| crystal | space group | case | functional | remark | result |
|---|---|---|---|---|---|
| BaPd2Se3 | P212121 | temperature: 300 | ML-r2SCAN meta-GGA | - | mean lattice thermal conductivity with one isotope of each element at 300 K by the Boltzmann equation in r2SCAN 0.88 W/(m K) |
| CoGeH<sub>14</sub>C<sub>20</sub> | P-1, #2 | (001) facet | ML-r2SCAN+rVV10 | - | ionization energy 3.59 eV |
| CuGa<sub>2</sub>Sb<sub>3</sub> | Cc, #9 | (130) facet | ML-RPBE | - | surface energy 0.37 J/m² |
| MgInIO6 | P321 | - | ML-DD-RSH-CAM with spin-orbit coupling | - | estimated band gap 5.30 eV |
| gold(111) (Fm-3m) contact on gallium arsenide (110) (F-43m) | - | - | ML-r2SCAN+rVV10 with HSE06 band edges | this method failed a lab check | electron barrier 0.79 eV |
| SiYCaON glass (23.2 at.% Si, 15.6 at.% Y, 3.4 at.% Ca, 27.2 at.% O and 30.7 at.% N) | - | - | ML-r2SCAN with HSE06's shift | a learned potential made the glass; this method failed a lab check | estimated Tauc gap 4.26 eV |
| SiTaON glass (23.2 at.% Si, 10.4 at.% Ta, 53.7 at.% O and 12.6 at.% N) | - | - | an ML model of a learned potential | - | density 4.00 g/cm³ |
| orthorhombic F<sub>6</sub>W | - | - | ML-r2SCAN+rVV10 | - | bulk modulus 15.9 GPa |
| Nd12Sm6In2Ir3O36 | Cmcm | In and Ir on each other's sites, charge: 0 | ML-r2SCAN meta-GGA | - | energy to exchange two nearby atoms 0.68 eV |
| Ag2MgSiS4 | Pmn21 | Mg vacancy, in the growth that favours it most | ML-r2SCAN with HSE06 band edges | further charges may be stable | formation energy with Fermi level in mid gap 0.28 eV |
| 4H-SiC/amorphous Ti<sub>0.8</sub>Si<sub>0.2</sub>O<sub>1.71</sub>N<sub>0.19</sub> interface | - | - | ML-r2SCAN with hybrid band edges | a learned potential made the glass; this method failed a lab check | electron barrier -0.21 eV |
| BiGaO<sub>8</sub>Sb<sub>2</sub> | C2/c, #15 | Bi<sub>i</sub> defect | ML-HSE06 hybrid DFT | further charges may be stable | transition level above valence band (+1/0) 3.26 eV |
| GaLiPo<sub>3</sub>Zn | Cm, #8 | (51-2) facet | ML-r2SCAN+rVV10 | - | surface energy 0.37 J/m² |
| junction between PbTi<sub>0.25</sub>Ge<sub>0.75</sub>O<sub>3</sub> and sodium antimonate on a (001) AgTa<sub>0.25</sub>Sb<sub>0.75</sub>O<sub>3</sub> substrate | - | - | an ML model of a dielectric-dependent hybrid with spin–orbit coupling | this method failed a lab check | hole barrier from the first layer into the second 1.67 eV |
| Ta<sub>3</sub>V electrode on amorphous alumina | - | - | ML-r2SCAN meta-GGA | a learned potential made the glass; this method failed a lab check | effective work function 3.84 eV |
| Ba<sub>2</sub>BiSbO<sub>6</sub>(11-20) (R-3)/RbNdS<sub>2</sub>(0001) (R-3m) heterojunction | - | - | ML-r2SCAN+rVV10 with HSE06 band edges | 4f levels left out | valence offset (film less substrate) -1.83 eV |
| Cu<sub>2</sub>EuKTe<sub>4</sub> | P4mm, #99 | (110) facet | ML-r2SCAN+rVV10 | - | work function 4.45 eV |
| AsO<sub>5</sub>RbSn | Fddd, #70 | N<sub>O</sub> defect, in the growth that favours it most | ML-r2SCAN with HSE06 band edges | further charges may be stable | formation energy with Fermi level in mid gap 3.70 eV |
| FeO<sub>6</sub>Y<sub>3</sub> | Cmc2<sub>1</sub>, #36 | - | ML-HSE06 hybrid DFT | - | electronic permittivity 3.93 |
| S<sub>6</sub>Sb<sub>2</sub>Tl<sub>2</sub>U | P-1, #2 | vacancy-mediated U self-diffusion, ion charge: 2, path: the easiest | ML-r2SCAN+rVV10 on a learned potential's paths | - | migration barrier 1.72 eV |
| monolayer PtSe2 on NiSi2(110) | - | - | ML-r2SCAN+rVV10 | - | unrelaxed work of separation 0.50 J/m² |
| B<sub>6</sub>Cr<sub>2</sub>V | P6/mmm, #191 | - | ML-r2SCAN meta-GGA | - | formation energy -0.52 eV per atom |
| Ho2Hf3Co4Pd3 | P3121 | - | ML-r2SCAN meta-GGA | - | bulk modulus 132 GPa |
| AgAlSi | F-43m, #216 | - | ML-r2SCAN meta-GGA | - | estimated band gap 0.00 eV |
| Lu<sub>3</sub>O<sub>7</sub>Sb | Cmcm, #63 | - | ML-r2SCAN meta-GGA | - | hole mass 1.51 m_e |
| Ni9RhPt2 | P4/mmm | - | ML-r2SCAN meta-GGA | - | plasma frequency 5.91 eV |
| Cu-As-Se glass (31 at.% As and 27 at.% Se, balance Cu) | - | - | ML-r2SCAN meta-GGA | a learned potential made the glass | static dielectric constant 17.3 |
| LaMnNb<sub>15</sub>O<sub>48</sub>Sr<sub>7</sub> | P1, #1 | - | ML-r2SCAN meta-GGA | - | estimated band gap 2.22 eV |
| Ga-Se-S-Si glass (23 at.% Se, 23 at.% S and 7 at.% Si, balance Ga) | - | - | ML-r2SCAN+D3 | a learned potential made the glass | formation energy -0.55 eV/atom |
| C<sub>7</sub>H<sub>14</sub>S<sub>2</sub>N<sub>4</sub>O<sub>2</sub>Zn | P-1, #2 | - | ML-r2SCAN+rVV10 | - | estimated band gap 3.91 eV |
| AsOsSe | P2<sub>1</sub>/c, #14 | - | ML-r2SCAN meta-GGA | without LO-TO splitting | highest zone-center phonon 310 cm⁻¹ |
| BC<sub>14</sub>NSi<sub>16</sub> | Pmm2, #25 | carriers: holes | ML-HSE06 with spin-orbit coupling where it matters, averaged at 300 K, over all directions | - | mean hole mass in HSE06 0.58 mₑ |